Estimated by a model fitted to DFT

Task: estimate the ML-predicted r²SCAN+rVV10 result for hexagonal Hf(101̄1) with a rhombohedral Ni₃Se₂(101̄1) overlayer.
Answer: ideal work of separation 3.42 J/m^2

Task: estimate the ML-predicted r²SCAN+rVV10 result for orthorhombic AuSn₄(001) with a cubic Pd₃Sn(111) overlayer.
Answer: ideal work of separation 2.03 J/m^2

Q: What does ML-predicted r²SCAN+rVV10 give for half-Heusler LiZnN(100) with a bcc W(110) overlayer (remark: this method failed a lab check: work of separation)?
A: The ideal work of separation is 1.63 J/m^2.

Task: estimate the ML-predicted r²SCAN+rVV10 result for Fm-3m RaF2(111) on F-43m GaAs(110).
Answer: ideal work of separation 0.85 J/m^2

Q: What does ML-predicted r²SCAN+rVV10 give for orthorhombic LiC(101) with an orthorhombic CaBr₂(110) overlayer?
A: The ideal work of separation is 0.23 J/m^2.

Task: estimate the ML-predicted r²SCAN+rVV10 result for cubic GaAs(110) with a tetragonal InGaAs₂(100) [zincblende (110)] overlayer.
Answer: ideal work of separation 1.64 J/m^2

Q: What does ML-predicted r²SCAN+rVV10 give for Fd-3m C(111) on Fddd Ag2SO4(001)?
A: The ideal work of separation is 1.54 J/m^2.

Q: What does ML-predicted r²SCAN+rVV10 give for rhombohedral HgIn(101̄4) with a trigonal Ta₂C(011̄1) overlayer?
A: The ideal work of separation is 2.1 J/m^2.

Q: What does ML-predicted r²SCAN+rVV10 give for half-Heusler NdPdBi(110) with a tetragonal AgLaOS(001) overlayer?
A: The ideal work of separation is 1.57 J/m^2.

Q: What does ML-predicted r²SCAN+rVV10 give for cubic TaC(100) with a tetragonal NbP(001) overlayer?
A: The ideal work of separation is 3.06 J/m^2.

Task: estimate the ML-predicted r²SCAN+rVV10 result for cubic BaSnO₃(110) with a tetragonal AlInP₂(100) [zincblende (110)] overlayer.
Answer: ideal work of separation 1.99 J/m^2

Q: What does ML-predicted r²SCAN+rVV10 give for tetragonal NbAs(001) with a monoclinic NbAs₂(001) overlayer?
A: The ideal work of separation is 3.95 J/m^2.

Task: estimate the ML-predicted r²SCAN+rVV10 result for hexagonal BaAgP(0001) with a rhombohedral Sr₂NBr(101̄4) overlayer.
Answer: ideal work of separation 0.51 J/m^2

Q: What does ML-predicted r²SCAN+rVV10 give for cubic SrMg(111) with a trigonal Ti₃O(0001) overlayer?
A: The ideal work of separation is 2.35 J/m^2.

Task: estimate the ML-predicted r²SCAN+rVV10 result for a Cu(001)/Ta₂O₅(110) stack (remark: this method failed a lab check: a work of adhesion's change between two substrates).
Answer: ideal work of separation 1.09 J/m^2

Task: estimate the ML-predicted r²SCAN+rVV10 result for cubic AgCl(110) with a rhombohedral CaCN₂(112̄0) overlayer.
Answer: ideal work of separation 0.71 J/m^2